Values estimated by a neural network for real and hypothetical materials (not calculations)

Crystal & Space group & System & Functional & Result \\
\hline
Bi-II & - & dilute-limit Ga incorporation & ML-r2SCAN+rVV10 & heat of solution with respect to the pure elemental solute 0.42 eV \\
Sc5S4 & I4/m & - & ML-HSE06 & estimated band gap E$_{g}$ 0.00 eV \\